Estimates, from a fitted model

For each compound: ML-estimated direct bandgap [eV]; ML-estimated band-gap energy [eV]; ML-estimated Debye temperature [kelvins]; ML-estimated bulk modulus [GPa]; ML-estimated shear modulus [gigapascals]
Cd3Ga8Se12S3: 2.64 2.63 234 44 21.7
CdF4Rb2: 7.80 6.64 254 39 16.7
(LiH3NH3)3Sb2I9 (space group P63/mmc): 2.75 1.97 153 12 5.5
Al1.02In1.568Cs0.392Ga1.02P4 (space group F-43m, cubic): 2.28 2.07 345 72 38.5
SrZn6Cd2P6: 1.48 1.35 331 69 39.5
CrTlO2: 2.15 1.50 320 120 51
CdSiAg2Te4: 1.57 1.43 163 42 14.5
Na2PdI6: 1.30 1.22 109 14 4.64
MoGeS4: 1.63 1.62 284 37 26.2
Sn0.016Ge0.7328Si0.068Al0.1832: 0.89 0.72 347 71 41.4
IrGe3As3: 1.11 0.83 349 110 64
La2S3O12: 6.85 7.42 363 57 26.6
Cd0.76Cu0.24O: 1.75 1.76 330 140 42.4
PrLaAgZn4P5: 1.19 0.71 319 72 42.9
IrBiP: 0.91 0.56 311 160 85
Cs2PtS4C: 2.73 2.12 135 16 7.0